Machine-learning estimates, not calculations

crystal & space group & system & functional & result \\
\hline
alpha-Al2O3 & R-3c & La on Al's site next to Sb on Al's site & ML-predicted DFT-HSE06 & binding energy (La_Al⁰ + Sb_Al²⁺ ⇌ (La_Al–Sb_Al)²⁺, positive = bound) 0.35 eV \\
monoclinic hafnium oxide & P21/c & vacancy–Be defect pair (VHf–BeHf) & ML-DFT-HSE06 & binding energy (Fermi level in the middle of the gap, positive = bound) -0.92 eV \\
zincblende SiGe & - & O–Mg defect pair (O_i–Mg_Si), compositionally ordered alloy & surrogate DFT-HSE06 & binding energy (Mg_Si⁰ + O_i⁰ ⇌ (Mg_Si–O_i)⁰, positive = bound) 0.71 eV \\
4H-silicon carbide & - & vanadium at an interstitial site paired with Mg replacing C & ML-DFT-HSE06 & binding energy (Mg_C⁰ + vanadium_i²⁺ ⇌ (Mg_C–vanadium_i)²⁺, positive = bound) 2.48 eV \\